Estimates, from a fitted model

For each compound: ML-estimated band gap [eV]; ML-estimated volume per atom [Å³ per atom]; ML-estimated thermal conductivity [W/(cm K)]; ML-estimated bulk modulus B [GPa]
NaGaS₂ = 3.55 22 0.0350 36
Mo₀.₆₄W₀.₃₆S₂ = 2.00 17.8 0.76 54
TaSbO₀.₈Se₃.₂ = 0.94 23 0.0101 42
CaNiSi₀.₀₅Ge₁.₉₅O₆ = 4.03 11.6 0.0361 120
K4Ga6Fe3Co2Se16 = 1.68 26 0.0120 29
Tl₄V₂S₁₁ = 1.52 25 0.0076 24
GaP₀.₄N₀.₆ = 2.07 14.6 0.259 140
Na₆Mg₄BeSe₈ = 3.38 24 0.0123 34